Estimated by a model fitted to DFT

CoSi(001)–Pd(001) interface
functional: surrogate r2SCAN+rVV10
remark: this method has passed no lab check, and failed one on pairs that react
ideal work of separation: 3.9 J m-2

FePt(001) [P4/mmm] with a Pd4S(001) [P-42_1c] overlayer
functional: surrogate r2SCAN+rVV10
ideal work of separation: 4.1 J m-2